| compound | symmetry | theory | magnetisation [T] |
|---|---|---|---|
| Cr2As2O7 | #15 | ML-r²SCAN+U | 0.00 |
| Hf2NiGa3 | #194 | ML-DFT (r2SCAN) | 0.14 |